- C14H12N2O6Mg (C2/c, monoclinic): ML-r2SCAN+rVV10 valence-band separation Ev1 − Ev2 0.005 eV
- RbBBr3 (Pnnm, orthorhombic): ML-r2SCAN+rVV10 valence-band separation Ev1 − Ev2 0.002 eV
- K3Br2Cl (P-3m1, trigonal): ML-r2SCAN+rVV10 valence-band separation Ev1 − Ev2 0.000 eV
- Ba2MgAlN3 (P-1, triclinic): ML-r2SCAN valence-band separation Ev1 − Ev2 0.024 eV
- Rb4Tl4H8Se7S (I4/m): ML-r2SCAN valence-band separation Ev1 − Ev2 0.026 eV
- SrLaBS4 (Cc, monoclinic): ML-r2SCAN valence-band separation Ev1 − Ev2 0.109 eV
- C41H35FeNAs2 (P1, triclinic): ML-r2SCAN+rVV10 valence-band separation Ev1 − Ev2 0.073 eV
- C6H10AgF (P4_1, tetragonal): ML-r2SCAN+rVV10 valence-band separation Ev1 − Ev2 0.001 eV
- potassium oxopentachlororhenate(V) (Pnma, orthorhombic): ML-r2SCAN+rVV10 valence-band separation Ev1 − Ev2 0.001 eV
- Na2In5Ag3Ge5Te20 (P-1, triclinic): ML-r2SCAN+rVV10 valence-band separation Ev1 − Ev2 0.009 eV
- Tl2RaCr2O8 (R-3m, rhombohedral): ML-r2SCAN valence-band separation Ev1 − Ev2 0.426 eV
- KSb(CO3)2 (C2/c, monoclinic): ML-r2SCAN valence-band separation Ev1 − Ev2 0.002 eV